Formula; Symmetry; Theory; Estimated bandgap [eV]
SrS2F10; C2/c; ML-r2SCAN+rVV10; 5.15
ordered MnAl1.5Ga0.5I2Br6; C2; ML-r2SCAN+U+rVV10; 2.96
Ca3GdTe4; R-3m; ML-vdW-DF3-opt2; 0.00
La3SiN; P4/mbm; ML-r2SCAN+rVV10; 0.00